{"formula": "film of Sr₃P₂O₈(011̄2) (R3̄m) on FeAs₂(010) (Pnnm), coincidence cell 2", "xc": "ML-r²SCAN+rVV10 with HSE06 band edges", "valence band offset of Sr₃P₂O₈ with respect to FeAs₂ [eV]": -2.54}
{"formula": "orthorhombic AgCuWS₄", "sg": "I222", "case": "neutral point defect Vac_S, S-rich", "xc": "ML-HSE06", "formation enthalpy [eV]": 2.68}
{"formula": "trigonal Cu₂RuO₄", "sg": "P3̄m1", "xc": "ML-r2SCAN", "predicted band gap Eg [eV]": 0.00}
{"formula": "cubic Cu₃NbS₄", "sg": "P4̄3m", "case": "point defect Nb_Cu", "xc": "ML-DD-RSH-CAM", "remark": "further charges may be stable", "transition level ε(1+/0) measured from the VBM [eV]": 1.51}
{"formula": "Ni(111)/LiCl(110) (rock salt structure) interface", "xc": "ML-r²SCAN+rVV10 with HSE06 band edges", "ΦBn [eV]": 3.70}
{"formula": "monoclinic Ba₂SO", "sg": "P2₁", "case": "vacancy-mediated S self-diffusion, ion charge: -2, path: the easiest", "xc": "ML-r²SCAN on a learned potential's paths", "diffusion energy barrier [eV]": 1.04}
{"formula": "Na2S2", "sg": "P-62m", "xc": "ML-r2SCAN", "shear modulus of elasticity [GPa]": 15.7}
{"formula": "tetragonal SrPr₂Bi₂", "sg": "I4/mmm", "xc": "ML-r²SCAN+rVV10", "remark": "4f levels left out", "predicted band gap Eg [eV]": 0.00}